ML-HSE06 predicts that Hf1 Sb5 Se12 (P-1) has a predicted band gap of 0.1 eV. ML-HSE06 predicts that sodium lanthanum zirconium oxide (NaLaZrO4) (Cmc2_1) has a predicted band gap of 5.3 eV. ML-HSE06 gives potassium copper zirconium fluoride (KCuZr2F11) (P-1) a predicted band gap of 5.1 eV. ML-HSE06 gives C1 N2 V3 (P222) a predicted band gap of 0.0 eV. ML-HSE06+D3 predicts that Cl3 Hg4 I6 Te5 V3 (Pmmn) has a predicted band gap of 1.3 eV. ML-HSE06 predicts that barium holmium indium telluride (Ba2HoInTe5) (Cmc2_1) (remark: 4f levels left out) has a predicted band gap of 1.4 eV. ML-HSE06 predicts that sodium palladium tin fluoride (Na2PdSnF8) (P-1) has a predicted band gap of 3.8 eV. ML-HSE06 gives B1 Ba2 Br1 N2 (R-3m) a predicted band gap of 3.4 eV. ML-HSE06 gives mercury silver plutonium oxide (Hg3AgPu2O9) (P-3m1) a predicted band gap of 0.7 eV. ML-GW (G0W0 from r2SCAN) gives SrMg(SiO3)2 (R-3) a predicted band gap of 8.5 eV. ML-HSE06 gives calcium lead vanadium oxide (CaPbV2O6) (P2_1) a predicted band gap of 2.4 eV. ML-GW (G0W0 from r2SCAN) gives HgBeSe2 (Pna21) a predicted band gap of 2.1 eV. ML-HSE06 gives Ba2 Co2 La1 Mg2 O12 Y1 (C2/m) a predicted band gap of 1.5 eV. ML-DD-RSH-CAM with spin-orbit coupling predicts that Cs5K2Rb3Zr5Te15 (P21/c) has a predicted band gap of 2.1 eV. ML-HSE06 gives strontium aluminum antimonide (SrAlSb2) (C2/c) a predicted band gap of 0.8 eV. ML-HSE06 predicts that NaPrSnSe3 (P3m1) (remark: 4f levels left out) has a predicted band gap of 1.8 eV. ML-QSGW predicts that copper aluminum arsenide (Cu3AlAs2) (I4/mmm) has a predicted band gap of 0.2 eV. ML-HSE06 predicts that gold iron aluminum oxide (Au4FeAl7O18) (P2) has a predicted band gap of 2.9 eV. ML-HSE06 predicts that BaInPbH (P3m1) has a predicted band gap of 0.4 eV. ML-HSE06 gives F3 Li9 Mg3 O16 P4 (P6_3) a predicted band gap of 7.7 eV. ML-HSE06 predicts that Al14AgHg7I50 (Pnma) has a predicted band gap of 1.0 eV. ML-GW (G0W0 from r2SCAN) gives magnesium beryllium oxide (MgBeO2) (I-42d) a predicted band gap of 8.0 eV. ML-HSE06 gives cesium lutetium scandium sulfide (Cs2LuScS4) (P-3m1) a predicted band gap of 2.8 eV. ML-HSE06+D3 predicts that the Mg-Ni-Bi-Pb compound Mg3Ni5Bi5Pb2 (P2/m) has a predicted band gap of 0.0 eV. ML-HSE06 predicts that calcium titanium niobium oxide (CaTiNbO6) (P-3) has a predicted band gap of 1.0 eV. ML-HSE06 gives Ag2 K1 P1 S3 Te1 (Pmn2_1) a predicted band gap of 1.8 eV. ML-HSE06 gives BaEr2CuO5 (Amm2) (remark: 4f levels left out) a predicted band gap of 3.5 eV. ML-HSE06 predicts that Cl2 Ge1 K2 (Cmcm) has a predicted band gap of 1.3 eV. ML-HSE06 predicts that magnesium vanadium bromide (Mg2VBr6) (C2/m) has a predicted band gap of 4.2 eV. ML-HSE06+D3 gives O40 Os15 Pb1 Pd8 (P1) a predicted band gap of 0.4 eV. ML-HSE06 gives sodium rhodium neptunium sulfide (Na3Rh2NpS6) (C2/m) a predicted band gap of 1.6 eV. ML-HSE06 gives Bi2 Ga2 Hf1 Ni3 O11 (P2_1/c) a predicted band gap of 3.6 eV.